Estimated by a model fitted to DFT

| Formula | Space group | System | Theory | Remark | Result |
|---|---|---|---|---|---|
| diamond cubic Si | Fd-3m | C on Si's site next to interstitial Si | ML-predicted DFT-HSE06 | shallow levels aren't counted | E_CBM - E(0/−) 0.12 eV |
| α-quartz GeO2 | P3121 | Si on O's site next to Ta on Ge's site | ML-DFT-HSE06 | shallow levels aren't counted | E_CBM - E(5+/3+) 4.46 eV |
| A-type La2O3 | - | Mg–C defect pair (Mg_La–C_O) | surrogate DFT-HSE06 | shallow levels aren't counted | E_CBM - E(3+/+) 2.12 eV |
| CaF2 | Fm-3m | Be on Ca's site next to interstitial Ca | ML-predicted DFT-HSE06 | shallow levels aren't counted | E_CBM - E(2+/+) 2.16 eV |
| rutile SnO2 | P42/mnm | vacancy of Sn next to interstitial vanadium (V, which isn't a vacancy) | ML-predicted DFT-HSE06 | shallow levels aren't counted | E_CBM - E(2+/+) 1.81 eV |
| tetragonal HfSiO4 | No. 141 | W–Ni defect pair (W_Hf–Ni_Si) | ML-DFT-HSE06 | shallow levels aren't counted | E_CBM - E(2−/3−) 1.04 eV |
| cubic diamond (C) | - | S–Cr defect pair (S_C–Cr_C) | ML-predicted DFT-HSE06 | shallow levels aren't counted | E_CBM - E(+/0) 2.02 eV |
| monoclinic InGaZnO4 | No. 10 | Mg–B defect pair (Mg_In–B_Ga), alloy with ordered site occupancy | estimated DFT-HSE06 | shallow levels aren't counted | E_CBM - E(+/0) 2.71 eV |